{"formula": "K2CO2", "sg": "C2/m", "case": "temperature: 300 K", "xc": "ML-r²SCAN", "τ_median of heat-conducting phonons [ps]": 1.6}